At the ML-DFT (r2SCAN) level, tetragonal Mg4HfAu5 (P4/mmm, no. 123) shows a plasma energy ħω_p of 6.59 eV.

According to ML-hybrid DFT (HSE06), rhombohedral ordered W0.5Mo0.5O3 (R3m, no. 160) has an estimated energy gap of 3.32 eV.

At the ML-DFT (r2SCAN) level, amorphous Co50Hf20Nb24Ge6 (remark: a learned potential made the glass) shows an energy of formation ΔEf of -0.08 eV per atom.

At the ML-r2SCAN+rVV10 level, non-crystalline Se0.55La0.22As0.14Si0.09 (remark: a learned potential made the glass) shows a modulus of elasticity of 30.6 GPa.

At the ML-r2SCAN+rVV10 level, non-crystalline Se0.83P0.17 (remark: a learned potential made the glass) shows an energy of formation ΔEf of 0.06 eV per atom.

According to ML-DFT (r2SCAN), tetragonal BaYMg2Zn2Si4 (I-4m2, no. 119) has an αV/3 at 300 K of 14.8 ppm/°C.

According to ML-DFT (r2SCAN), monoclinic SrGe2O4 (P21/c, no. 14) has a low-frequency dielectric constant of 9.2.

According to ML-DFT (r2SCAN), trigonal Rb2Al2Sb2O7 (P-3m1, no. 164) (at 300 K) has an isotope-pure lattice thermal conductivity (LTC) of 2.64 W/(m K).